## monoclinic Zr6C5O (C2/m)
ML-r²SCAN results
room-temperature resistivity: 15.9 μΩ·cm